Predictions of a model fitted to DFT for materials that may not exist:

crystal & space group & system & theory & heat capacity weighted anharmonic linewidth percent of frequency \\
\hline
Rb2Ir6PuBr18 & R-3 & at 300 K & ML-r²SCAN+U & 3.6 \\
sodium metaplumbate & #36 & at 300 K & ML-DFT-r2SCAN & 2.9 \\
Lu3GaO6 & Cmc21 & at 300 K & ML-DFT-r2SCAN & 1.9 \\
Mg2In3O8 & P-3 & at 300 K & ML-r²SCAN+U & 2.9 \\
Ag2CdSiTe4 & I-42m & at 300 K & ML-r²SCAN+rVV10 & 5.4 \\
AlSnSe$_4$B & #15 & at 300 K & ML-DFT-r2SCAN & 3.3 \\
CaMg$_5$N$_4$ & #167 & at 300 K & ML-DFT-r2SCAN & 2.1 \\
ZrSnTeSeO2 & P21/c & at 300 K & ML-DFT-r2SCAN & 2.5 \\
Ca$_2$Ge$_3$O$_8$ & #12 & at 300 K & ML-DFT-r2SCAN & 1.9 \\
WScLaN$_{20}$ & #198 & at 300 K & ML-DFT-r2SCAN & 7.2 \\
Cd$_4$Mg$_4$Se$_3$S$_5$ & #115 & at 300 K & ML-DFT-r2SCAN & 1.2 \\
sodium scandium pyrophosphate & #160 & at 300 K & ML-DFT-r2SCAN & 5.2 \\
Co$_3$GaV$_3$Al$_2$O$_{16}$ & #2 & at 300 K & ML-r²SCAN+U & 1.5 \\
Li4GeTe3Au2S4 & P21/c & at 300 K & ML-r²SCAN+rVV10 & 4.0 \\
Ni$_4$V$_3$CaF$_{24}$ & #143 & at 300 K & ML-r²SCAN+U & 4.0 \\
ZrTePd$_2$S$_6$ & #62 & at 300 K & ML-r²SCAN+rVV10 & 1.2 \\
ZrCa$_4$N$_4$ & #2 & at 300 K & ML-DFT-r2SCAN & 2.0 \\
Mn$_4$As$_2$O$_9$ & #165 & at 300 K & ML-r²SCAN+U & 2.7 \\
Mo$_2$PaLiBa$_4$AsN$_7$ & #12 & at 300 K & ML-DFT-r2SCAN & 2.8 \\
TaTl$_2$KS$_4$ & #31 & at 300 K & ML-DFT-r2SCAN & 7.5 \\
La$_2$OS$_2$ & #62 & at 300 K & ML-DFT-r2SCAN & 2.0 \\
MnHfV$_2$O$_8$ & #62 & at 300 K & ML-r²SCAN+U & 3.0 \\
CuCa$_2$SrF$_8$ & #2 & at 300 K & ML-DFT-r2SCAN & 5.9 \\
CsLiAs3 & C2/c & at 300 K & ML-r²SCAN+rVV10 & 3.3 \\